Estimated by a model fitted to DFT

Task: estimate the ML-predicted hybrid DFT (HSE06) result for the tantalum–selenium complex (Ta_Hf–Se_O) in m-HfO2.
Answer: pairing energy (isolated defects minus complex) for Fermi level at the host's own trapped hole's level -1.85 eV

Q: What does surrogate hybrid DFT (HSE06) give for the carbon–arsenic complex (C_i–As_N) in 2H-AlN?
A: The pairing energy (isolated defects minus complex) for (As_N–C_i)′′ from As_N^{×} + C_i′′ is 0.49 eV.

Q: What does ML-hybrid DFT (HSE06) give for the fluorine–platinum complex (F_i–Pt_Ge) in diamond-cubic Ge?
A: The pairing energy (isolated defects minus complex) for neutral defects is 0.73 eV.

Q: What does ML-estimated hybrid DFT (HSE06) give for the silicon–gallium complex (Si_N–Ga_B) in h-BN in P63/mmc, No. 194?
A: The pairing energy (isolated defects minus complex) for Fermi level at the valence band maximum is 2.72 eV.

Task: estimate the surrogate hybrid DFT (HSE06) result for the vacancy–titanium complex (V_Sc–Ti_Sc) in cubic Sc2O3 in Ia-3, No. 206.
Answer: pairing energy (isolated defects minus complex) for (Ti_Sc–V_Sc)′′′ from Ti_Sc^{×} + V_Sc′′′ 0.28 eV

Q: What does ML-hybrid DFT (HSE06) give for the nitrogen–indium complex (N_O–In_Hf) in HfZrO4 in Pc, No. 7 (an ordered alloy)?
A: The pairing energy (isolated defects minus complex) for (In_Hf–N_O)′′ from In_Hf′ + N_O′ is -0.15 eV.

Q: What does surrogate hybrid DFT (HSE06) give for the vacancy–germanium complex (V_In–Ge_Zn) in InGaZnO4 in P2/m, No. 10 (an ordered alloy)?
A: The pairing energy (isolated defects minus complex) for Fermi level at the valence band maximum is 0.25 eV.

Q: What does surrogate hybrid DFT (HSE06) give for the tantalum–niobium complex (Ta_In–Nb_In) in CuAu-type InGaAs2 (an ordered alloy)?
A: The pairing energy (isolated defects minus complex) for (Nb_In–Ta_In)^{••} from Nb_In^{×} + Ta_In^{••} is 0.11 eV.

Q: What does ML-hybrid DFT (HSE06) give for the germanium–chlorine complex (Ge_C–Cl_C) in cubic diamond (C)?
A: The pairing energy (isolated defects minus complex) for (Cl_C–Ge_C)^{••} from Cl_C^{••} + Ge_C^{×} is 0.16 eV.

Q: What does surrogate hybrid DFT (HSE06) give for the tantalum–aluminum complex (Ta_Sn–Al_Sn) in alpha-SnO in P4/nmm, No. 129?
A: The pairing energy (isolated defects minus complex) for (Al_Sn–Ta_Sn)^{••} from Al_Sn^{•} + Ta_Sn^{•} is -0.16 eV.

Q: What does surrogate hybrid DFT (HSE06) give for the tin–barium complex (Sn_Zr–Ba_Zr) in m-ZrO2?
A: The pairing energy (isolated defects minus complex) for neutral defects is 0.69 eV.

Task: estimate the ML-estimated hybrid DFT (HSE06) result for the antimony–nitrogen complex (Sb_C–N_C) in 3C-SiC.
Answer: pairing energy (isolated defects minus complex) for (N_C–Sb_C)^{•} from N_C^{•} + Sb_C^{•} + e⁻ -0.11 eV